# Properties predicted by machine learning for possibly hypothetical materials (not calculations)

compound  symmetry  theory  energy of formation [eV per atom]
Ba3Zn2Ga4  P-6m2  ML-r2SCAN+rVV10  -0.44
Ba2HgNiO4  P4/mmm  ML-r2SCAN+rVV10  -1.91
Zr4MgC2  Cmcm  ML-r²SCAN  -0.55
Sr2Pt2Ag  C2/c  ML-r²SCAN  -0.72